Estimates, from a fitted model

For each compound: ML-estimated direct gap E_g^d [eV]; ML-estimated Debye temperature [kelvins]; ML-estimated static permittivity; ML-estimated formation enthalpy [eV per atom]; ML-estimated band gap [electronvolts]
KLi4GeAs3 is 1.50, 314, 12.9, -0.62, 1.3
ScBiCl6 is 4.23, 173, 8.3, -1.67, 3.4
Ag2BiBr5 is 2.59, 121, 15.0, -0.62, 2.3
Zn0.3Be2.7N2 is 4.84, 1095, 10.1, -1.14, 4.2
(CaH3NH3)3Bi2Br9 is 3.30, 182, 8.5, -0.80, 2.5
Sn0.83Nb0.0155V0.1395S2 is 1.82, 232, 17.3, -0.55, 1.7
Cs3K9In2Ga3As9 is 1.50, 182, 11.7, -0.59, 1.1